Machine-learning estimates, not calculations

At the ML-HSE06 level, the As_N-Ga_Al complex in 2H-AlN (remark: shallow levels aren't counted) shows a E(+3/+2) − E_VBM of 0.48 eV.
According to ML-HSE06, the Si_Ce substitutional defect and the Mo_Ce substitutional defect side by side in ceria (CeO2) (remark: shallow levels aren't counted) has a location of ε(+2/+1) above the valence band edge of 2.64 eV.
At the ML-HSE06 level, Li in place of one Zr atom beside an As_O substitution in monoclinic ZrO2 shows a fixed-charge binding energy for As_O(+5) + Li_Zr(-3) → As_O–Li_Zr(+2) of 5.04 eV.
At the ML-HSE06 level, Na at an interstitial site adjacent to the Re-on-Hf substitution in m-HfO2 shows a binding energy of the complex formed via Re_Hf(+1) + Na_i(+1) → Re_Hf–Na_i(+2) of -0.07 eV.
According to estimated HSE06, an oxygen atom at an interstitial site beside tellurium at an oxygen site in alpha-quartz GeO2 (P3121) (remark: shallow levels aren't counted) has a +3/+2 ionization level above the VBM of 0.58 eV.
At the ML-predicted HSE06 level, Fe occupying one Al site paired with one Li atom in place of a host Al atom at nearest-neighbour distance in corundum (Al2O3) shows a E_B (neutral) of 1.25 eV.
At the ML-HSE06 level, a single Al atom replacing Si immediately neighbouring Cl on the C sublattice in 4H-SiC (remark: shallow levels aren't counted) shows a ε(+1/0) − E_V of 2.52 eV.
At the estimated HSE06 level, Hf at a site normally held by Ga next to Sn substituting for Ga in wurtzite GaN shows a pair binding energy for a Fermi level at the conduction band's bottom of -0.31 eV.
At the ML-predicted HSE06 level, a Cu_i interstitial paired with interstitial N in rutile TiO2 (P42/mnm) shows an energy released by the reaction Cu_i(+2) + N_i(+3) → Cu_i–N_i(+5) of 0.01 eV.
At the ML-predicted HSE06 level, a Ca_B substitution next to substitutional tin on the boron sublattice in cubic BN shows a complex binding energy for total charge 0 of 0.64 eV.
According to surrogate HSE06, the Te-on-O substitution and the Si_Hf substitutional defect on neighbouring sites in HfZrO4 (Pc) (an ordered alloy) has a stabilization energy of the pair in Si_Hf(0) + Te_O(+6) → Si_Hf–Te_O(+6) of 2.98 eV.
At the ML-predicted HSE level, an iron interstitial defect paired with a vanadium interstitial defect in cubic scandia (Ia-3) shows a binding energy (isolated defects minus complex) for Fe_i^0 + vanadium_i^+1 ⇌ (Fe_i–vanadium_i)^+1 of 0.67 eV.
At the ML-estimated HSE06 level, a defect pair of As on a lattice site and the vanadium interstitial in diamond cubic silicon shows a binding energy (positive if they attract) (As_Si(+1) + vanadium_i(0) + e⁻ → As_Si–vanadium_i(0)) of 0.49 eV.
At the ML-HSE06 level, the Ba_Ga substitutional defect with one Mo atom in place of a host Ga atom as its nearest neighbour in beta-Ga2O3 (C2/m) shows a binding energy (positive if they attract) (between neutral defects) of 2.45 eV.
According to surrogate HSE06, a vacant O site beside substitutional Sn on the Mg sublattice in rock-salt MgO (remark: shallow levels aren't counted) has a -1/-2 ionization level above the VBM of 6.41 eV.
At the estimated HSE06 level, In on Y's site next to W on Y's site in C-type Y2O3 shows a binding energy at E_F = the conduction band's bottom of -0.07 eV.
According to ML-predicted HSE06, Sn on W's site next to a vacancy of W in bulk 2H-WS2 (remark: shallow levels aren't counted) has a transition level for 0/-1 relative to the VBM of 0.24 eV.
According to ML-HSE06, Zr on La's site next to interstitial H in hexagonal La2O3 has a binding energy of the complex formed via Zr_La(+1) + H_i(-1) → Zr_La–H_i(0) of 0.43 eV.
According to ML-predicted HSE06, S occupying one O site in the first coordination shell of P occupying one O site in α-quartz SiO2 has a binding energy for E_F pinned at mid-gap of 0.56 eV.
According to estimated HSE06, Cu substituting for Ca paired with a Be_i interstitial in fluorite CaF2 has a binding energy of the pair in charge state +2 of 0.83 eV.
At the ML-predicted HSE06 level, substitutional Fe on the Mo site adjacent to an interstitial H atom in bulk 2H-MoS2 shows a binding energy (positive if they attract) (between neutral defects) of 0.05 eV.
At the estimated HSE06 level, the Al-on-In substitution in the first coordination shell of C on the In sublattice in bixbyite In2O3 (Ia-3) (remark: shallow levels aren't counted) shows a +2/+1 level below the conduction band minimum of 1.91 eV.
According to ML-HSE06, P substituting for W directly beside Zn on the W sublattice in bulk 2H-WSe2 has a binding energy of the 0 complex of 0.67 eV.
At the ML-predicted HSE06 level, the first-neighbour pair formed by Cu substituting for C and Ti occupying one C site in diamond (C) (remark: shallow levels aren't counted) shows a position of the +2/+1 level above the VBM of 0.15 eV.
At the surrogate HSE06 level, a Na atom occupying a Ga site beside N replacing a P atom in zinc-blende GaP (F-43m) shows a binding energy (positive if they attract) (N_P(0) + Na_Ga(-1) → N_P–Na_Ga(-1)) of 0.9 eV.
According to ML-estimated r2SCAN, Y on Zn moving with a neighbouring V_Zn, q = -1 in ZnSe (zinc-blende) has a kinetic barrier to long-range diffusion of 1.62 eV.